These calculated values have been blurred a little, so none is exact

monoclinic HfO2, O vacancy in the first coordination shell of the V_Hf defect / approximate HSE06 / (-2/-3) level measured from the valence band maximum: 5.48 eV